Rough figures, taken from calculations and perturbed at random.

The short answer is that the approximate dielectric-dependent hybrid with spin–orbit coupling conduction band offset E<sub>c</sub>(LaScO<sub>3</sub>) − E<sub>c</sub>(PbSnO<sub>3</sub>) for the junction between PbSnO<sub>3</sub> and LaScO<sub>3</sub> on PbSnO<sub>3</sub>(001) (remark: this method failed a lab check: barrier for electrons) is about 2.5 eV.
With the approximate HSE06 functional, the energy to move the impurity from the Si<sub>0.25</sub>Ge<sub>0.75</sub> interior to the germanium interior for substitutional Mg on Ge or Si sites at the Ge/Si<sub>0.25</sub>Ge<sub>0.75</sub>(001) interface (2D concentration of 1.59×10¹⁴ atoms per cm²) (remark: the alloy is an ordered stand-in) works out to about -0.28 eV.
Estimated hole injection barrier for the Yb–GaAs(001) interface (remark: this method failed a lab check: a barrier's change between two contacts on one III–V crystal; this method failed a lab check: a barrier's change between two nitrides or other such compounds on Si or Ge) (approximate r2SCAN with HSE06 band edges): 1.1 eV.
The approximate r2SCAN data give the transition level (2-/0) above E<sub>v</sub> for a calcium–germanium defect pair (Ca<sub>Al</sub>–Ge<sub>Al</sub>) in α-Al<sub>2</sub>O<sub>3</sub> as about 4.82 eV.
[approximate HSE06] The metastable transition level (5+/6+) below E<sub>c</sub> for C on O's site next to W on Hf's site in HfZrO4 (Pc, an ordered alloy) (remark: the host may rearrange around C_O–W_Hf(+6); C_O–W_Hf(+6) may not be converged) is 2.6 eV.
The entry for a nitrogen–silicon defect pair (N<sub>O</sub>–Si<sub>Zn</sub>) in wurtzite ZnO records the approximate HSE06 E<sub>b</sub> for E<sub>F</sub> = E<sub>v</sub> + E<sub>g</sub>/2 (> 0 is attractive) as about 1.09 eV.
Within approximate r2SCAN, the relative energy of the most stable configuration found at 4.7 Å separation (q = -2, closest pair set to zero) for Si on As's site next to Zn on Ga's site in zinc-blende GaAs (F-43m) comes to -0.5 eV.
The entry for a hexagonal MoSe<sub>2</sub>(0001)/α-BiNbO<sub>4</sub>(010) heterostructure records the approximate r2SCAN+rVV10 with HSE06 band edges conduction band offset E<sub>c</sub>(MoSe<sub>2</sub>) − E<sub>c</sub>(BiNbO<sub>4</sub>) as -2.40 eV.
In approximate r2SCAN, the single-vacancy formation energy associated with nickel-vacancy-assisted migration of nickel-site silver in fcc Ni (No. 225) is about 1.3 eV.
The approximate r2SCAN+rVV10 with HSE06 band edges functional places the conduction band offset E<sub>c</sub>(HfNCl) − E<sub>c</sub>(Mo<sub>0.5</sub>W<sub>0.5</sub>Te<sub>2</sub>) for a bilayer with HfNCl on top of Mo<sub>0.5</sub>W<sub>0.5</sub>Te<sub>2</sub> at -0.61 eV.
As for a gallium–selenium defect pair (Ga<sub>As</sub>–Se<sub>As</sub>) in zinc-blende GaAs (No. 216), the E<sub>b</sub> for neutral defects (> 0 is attractive) with approximate HSE06 comes out at 0.7 eV.
Approximate HSE06 | Ge on Si's site next to Zn on Si's site in diamond cubic Si (Fd-3m) | double acceptor level (2-/-) above E<sub>v</sub> | 0.50 eV
The conduction band offset E<sub>c</sub>(PtSTe) − E<sub>c</sub>(InSe) obtained with approximate r2SCAN+rVV10 with HSE06 band edges for a bilayer with PtSTe on top of InSe is about 0.45 eV.
System: the Cl interstitial at the interface between Ge and the Si(111) substrate (2D concentration of 1.95×10¹⁴ atoms per cm²) (remark: another sort of site lies lower); functional: approximate r2SCAN; impurity energy at the interface relative to the Ge interior: -0.05 eV.
The approximate r2SCAN (VASP, relaxed) prediction for the segregation energy ΔE<sub>seg</sub> vs. bulk of B substituting for Si in plane 3 (site 1, 4 Si neighbors) at the a-Co<sub>0.50</sub>Si<sub>0.50</sub>/Si interface, sample 3 is -0.27 eV.
Note that the approximate r2SCAN acceptor ionization energy (-/0) for a tin–vacancy defect pair (Sn<sub>In</sub>–V<sub>In</sub>) in zinc-blende InP (remark: Sn_In–v_In(0) can rearrange into a lower defect; Sn_In–v_In can rearrange into a lower defect) is about -0.21 eV.
